Neural-network predictions for materials that may not exist (not first-principles results).

With ML-r²SCAN, we obtain for Au2CuGe in R-3m a ΔEf with SOC of 0.11 eV/atom. With ML-r²SCAN, we obtain for Au4Sn2Bi in P21/m a ΔEf with SOC of 0.00 eV/atom. Calculations on Al2Au4YZn in R-3m with ML-r²SCAN yield a ΔEf with SOC of -0.56 eV/atom. With ML-r²SCAN, we obtain for Hf2SnZn in P4/mmm a ΔEf with SOC of -0.27 eV/atom. With ML-r²SCAN, we obtain for NbNi2U2 in P4/mbm a ΔEf with SOC of -0.15 eV/atom. Calculations on HfIn2Rh4Sc in Cm with ML-r²SCAN yield a ΔEf with SOC of -0.82 eV/atom. With ML-r²SCAN, we obtain for Be2FeSiV2 in Cmcm a ΔEf with SOC of -0.29 eV/atom. With ML-r²SCAN, we obtain for VPd4Sn3 in I4/mmm a ΔEf with SOC of -0.33 eV/atom.